# Values estimated by a neural network for known or invented materials (not calculations)

According to ML-r2SCAN+rVV10, Rb5AuCl4 (I4/mmm) has a mh of 1.0 m₀.

According to ML-HSE06 hybrid DFT, P substituting for Se (P_{Se}) in SSe₃Si₂ (Cm) (remark: further charges may be stable) has an acceptor level (0/-1) above Ev of 1.6 eV.